{"compound": "rhombohedral Sr4Ir2Cu", "space_group": "R-3m", "method": "ML-r²SCAN", "formation energy [eV/atom]": -0.15}